Estimated by a model fitted to DFT

## alumina (Al$_2$O$_3$) in R$\bar{3}$c, No. 167, diffusion of the P$_{O}$-V$_{O}$ complex, corundum, +1 charge state
surrogate r²SCAN results
migration barrier: 2.74 eV